Estimates from a network trained on simulations for known or invented materials (not simulated directly):

Calculations on the Ca-Ni-Ag compound Ca<sub>6</sub>NiAg<sub>2</sub> [P-62m, no. 189] with ML-r²SCAN yield a figure of merit ρλ along the optimal transport axis of 22.7 ×10⁻¹⁶ Ω m². With ML-r²SCAN, we obtain for Sb<sub>2</sub>InSi<sub>3</sub> [Fddd, no. 70] a figure of merit ρλ along the optimal transport axis of 28.3 ×10⁻¹⁶ Ω m². Calculations on Y12Sc2Be3NiAg4 [R-3m] with ML-r²SCAN yield a figure of merit ρλ along the optimal transport axis of 30.0 ×10⁻¹⁶ Ω m². Calculations on Ba4PtIn3 [Cmcm] with ML-r²SCAN yield a figure of merit ρλ along the optimal transport axis of 21.0 ×10⁻¹⁶ Ω m².